# ML estimates for possibly hypothetical materials (not calculations)

CsCo2Mg3H9 [R-3m] by ML-r²SCAN+SOC -> Eg (r2SCAN+SOC) 0.89 eV
SrLa2PtO6 [P2_1/c, #14] by ML-r²SCAN+SOC -> Eg (r2SCAN+SOC) 2.53 eV
BaB3N3F2 [P-3] by ML-r²SCAN+SOC -> Eg (r2SCAN+SOC) 5.01 eV
CeWMoO8 [P3m1, #156] by ML-r²SCAN+SOC -> Eg (r2SCAN+SOC) 2.09 eV
Na2Lu2TeSeS2 [P3m1, #156] by ML-r²SCAN+SOC -> Eg (r2SCAN+SOC) 1.07 eV
Sm2Ti3O9 [P-3c1, #165] by ML-r²SCAN+SOC (remark: 4f levels left out) -> Eg (r2SCAN+SOC) 2.85 eV
H2HfF6 [P21/c] by ML-r²SCAN+SOC -> Eg (r2SCAN+SOC) 8.05 eV
BaYAuSe2S [Cmcm] by ML-r²SCAN+SOC -> Eg (r2SCAN+SOC) 1.57 eV
RhP3O9 [P-1, #2] by ML-r²SCAN+SOC -> Eg (r2SCAN+SOC) 2.43 eV
SrAl2GeTe4S [P4/mmm, #123] by ML-r²SCAN+SOC -> Eg (r2SCAN+SOC) 1.03 eV
TlAg2CrF6 [R-3, #148] by ML-r²SCAN+SOC -> Eg (r2SCAN+SOC) 2.58 eV
C14H8ClGaHgNO3 [P21] by ML-r²SCAN+SOC -> Eg (r2SCAN+SOC) 2.22 eV
CsKLi2GeBr6 [Pmmn] by ML-r²SCAN+SOC -> Eg (r2SCAN+SOC) 3.43 eV
Al2TiO5 [P-1] by ML-r²SCAN+SOC -> Eg (r2SCAN+SOC) 3.49 eV
SrInBi3Te4As2 [P1] by ML-r²SCAN+SOC -> Eg (r2SCAN+SOC) 0.33 eV
NaHg2GaTe4 [P-4m2, #115] by ML-r²SCAN+SOC -> Eg (r2SCAN+SOC) 0.24 eV